Cu$_7$In$_{12}$Sr$_2$ (No. 174) was studied in ML-r²SCAN, where its imaginary part of the interband dielectric function at 2 eV equals 21.8.
AgInLa (No. 189) was studied in ML-r²SCAN, where its imaginary part of the interband dielectric function at 2 eV equals 20.4.
Within ML-r²SCAN, Hg$_2$In$_4$MnSn$_2$ (No. 10) is found to have an imaginary part of the interband dielectric function at 2 eV of 25.5.
Within ML-r²SCAN, Ba$_5$CaMg$_6$ (No. 71) is found to have an imaginary part of the interband dielectric function at 2 eV of 12.5.
Within ML-r²SCAN, InY$_8$ (No. 139) is found to have an imaginary part of the interband dielectric function at 2 eV of 14.1.
Within ML-r²SCAN, AlLa$_2$Pt (No. 63) is found to have an imaginary part of the interband dielectric function at 2 eV of 17.3.
Within ML-r²SCAN, Ga$_3$Ge$_2$ (No. 166) is found to have an imaginary part of the interband dielectric function at 2 eV of 36.4.
Within ML-r²SCAN, B$_2$Ir$_5$MgY$_2$ (No. 127) is found to have an imaginary part of the interband dielectric function at 2 eV of 21.4.
Within ML-r²SCAN, AsPd$_2$SiSr (No. 107) is found to have an imaginary part of the interband dielectric function at 2 eV of 10.4.
Within ML-r²SCAN, Au$_3$Cu$_{15}$In$_7$Sc$_{18}$ (No. 127) is found to have an imaginary part of the interband dielectric function at 2 eV of 16.5.
Within ML-r²SCAN, Ba$_5$Ga$_4$Zn (No. 12) is found to have an imaginary part of the interband dielectric function at 2 eV of 13.4.
Within ML-r²SCAN, NiPdSn$_2$ (No. 26) is found to have an imaginary part of the interband dielectric function at 2 eV of 20.7.
Within ML-r²SCAN, Ba$_2$CuGa$_3$Pt$_4$ (No. 115) is found to have an imaginary part of the interband dielectric function at 2 eV of 13.4.
In$_{18}$Mg$_{17}$NiZn$_4$ (No. 3) was studied in ML-r²SCAN, where its imaginary part of the interband dielectric function at 2 eV equals 19.5.
Within ML-r²SCAN, Ni2ZrP (Pnma) is found to have an imaginary part of the interband dielectric function at 2 eV of 22.0.
Within ML-r²SCAN, BMoOsW (No. 36) is found to have an imaginary part of the interband dielectric function at 2 eV of 30.0.